Estimated by a model fitted to DFT

anatase TiO2 in I41/amd, F on O's site next to Si on O's site
functional: ML-HSE06
binding energy (positive if they attract) (F_O(+1) + Si_O(-1) → F_O–Si_O(0)): 0.27 eV